Machine-learning estimates, not calculations

At the estimated HSE06 hybrid DFT level, a tungsten–nickel defect pair (W<sub>B</sub>–Ni<sub>i</sub>) in h-BN shows a binding energy E<sub>b</sub> for neutral pair from neutral constituents (positive means attraction) of 2.15 eV.
According to estimated HSE06 hybrid DFT, Ba on Si's site next to Ge on Si's site in alpha-quartz SiO2 (P3221) has a binding energy E<sub>b</sub> for Fermi level at the valence band maximum (positive means attraction) of 0.38 eV.